Estimates, from a fitted model

# ML-estimated forbidden gap [eV]; ML-estimated bulk modulus [GPa]; ML-estimated volume per atom [Å³]; ML-estimated energy of formation [eV/at.]; ML-estimated static relative permittivity
Zn0.9Co0.1Cl2 (zinc cobalt chloride) (Pna21, no. 33): 4.5 21.6 24 -1.38 5.5
Tm2Se0.94S0.06O2: 3.5 120 16.5 -3.54 13.5
CsAl0.05Ga0.95Se3 (cesium aluminum gallium selenide): 2.1 16.6 32 -0.93 8.5
B3 K6 O9 Y1: 5.0 47.6 15.8 -2.59 7.9
HfSe1.5S0.5: 1.3 36.7 24 -1.56 29.0
Li2.6As0.65Se0.35: 2.2 33.5 16.2 -0.98 11.9
Cl8 I3 P1: 2.2 9.0 31 -0.43 5.2
Nb2 Sb1 Se6 Tl2: 0.72 36.6 26 -0.65 44.1
Sm5Dy3O12 (samarium dysprosium oxide) (P1, no. 1): 4.8 143 15.3 -3.81 16.3
Al0.71Ga0.29N (aluminum gallium nitride): 5.0 204 10.7 -1.38 9.2
Cs3Bi0.5In1.5Br9 (P-3m1): 2.8 13.1 37 -1.49 9.1
Sb0.65TePb0.35: 0.34 39.6 32 -0.20 140
K3Ta3B1.6Al0.4O12: 4.2 142 13.1 -2.88 32.9
B0.5Ga1.5O3: 5.2 162 10.2 -2.36 10.0
B3 Cl1 O4: 7.6 30.3 13.2 -2.37 4.01
Ga6S7: 2.6 35.1 22 -1.03 9.3
Mg0.34Mn0.66GeN2: 2.7 160 11.9 -0.54 11.2
Zn0.56Mg0.44WO4 (zinc magnesium tungsten oxide) (P2/c, no. 13): 4.0 158 11.1 -2.35 14.3
Sr0.01Ca0.99SnO3 (strontium calcium tin oxide): 4.5 165 12.4 -2.62 15.8
Ca2NbGaO6: 3.9 165 11.5 -3.03 24.8
In0.6Al0.4As (indium aluminum arsenide): 1.3 67 26 -0.41 12.8
Re2PbS6: 0.9 57 19.9 -0.49 21.4
HgBa2AlN3 (mercury barium aluminum nitride): 1.4 70 18.9 -0.74 23.4
Ba0.92Sr0.08PbO3 (barium strontium lead oxide): 1.6 124 15.6 -1.97 30.3
BaGdNaSe3: 2.9 39.4 29 -2.03 13.7
SbTeAsSe2: 0.60 40.5 27 -0.19 162
Na2 O9 Si3 Sn1: 5.8 86 12.1 -2.75 7.4
As1 Cd2 Sb3 Si2 (C2, no. 5): 1.0 59 28 -0.07 15.1
F1 Li3 O4 W1: 5.2 57 11.1 -2.55 7.5
NaAgZnS2 (sodium silver zinc sulfide): 2.4 44.7 20 -0.81 12.0
CsGa(NH2)4: 4.0 23.6 11.2 -0.36 6.5
AgRh0.05Ti0.95F6 (silver rhodium titanium fluoride): 2.4 15.0 14.1 -2.64 9.2